- MgLa on β-Ga2O3(100): ML-r2SCAN meta-GGA interface energy -5.7 J/m²
- Rh₂Sb/Ga₂AsSb(110) metal-semiconductor junction: ML-r2SCAN meta-GGA interface energy 0.2 J/m²